ML-r²SCAN with HSE06 band edges predicts that the point defect V_O in Ba3ZrHf2O9 in Pmm2, no. 25 (under the most favorable growth conditions for the defect) (remark: further charges may be stable) has a defect formation energy at mid-gap of -1.62 eV.